Estimates, from a fitted model

Columns: ML-estimated C33 [GPa]; ML-estimated enthalpy of formation [eV/atom]; ML-estimated bulk modulus B [GPa]
AlFe₄PO₁₀: 245 -2.17 159
TmSn9Fe4Ge6: 172 -0.14 90
La₃AgY₃Ge₂: 87 -0.62 53
Eu₄Tl₃AsO₉: 121 -2.40 83
Nd0.6Tb0.4: 64 -0.06 35.3
GdSi₆: 156 -0.18 97
Pr₀.₀₅Ce₀.₉₅Ru₂Si₂: 170 -0.87 125
TmMg₂B₂C: 231 -0.45 123
WB₁.₂₅C₀.₇₅ [P6₃/mmc]: 667 -0.33 335
Tl₃SbSe₃: 30.5 -0.35 19.2
HoCGe₂Ni₂: 236 -0.50 142
GaSe₀.₂S₀.₈ [P6̄m2]: 38.5 -1.03 33.5
AlTlO₃ [R3̄c]: 309 -2.08 205
Al2Au5Pb: 148 -0.25 110
GeO₁.₈Se₀.₂ [P3₂21]: 98 -1.78 45.2
CuRu₂Si₂: 331 -0.42 201
Na2Rb3GaMo4O16: 61 -2.17 34.7
Ca₁₅CdAg₉: 49.9 -0.27 33.3
CaNi₂B₂V: 257 -0.42 147
GdNiAl₄Si₂: 174 -0.53 94
Y₂Te₃: 71 -1.61 39.1
CaCo₂: 147 -0.04 92
Sr2Si3Pd: 99 -0.65 64
Rb₃LiGeS₄: 36.9 -1.28 20.4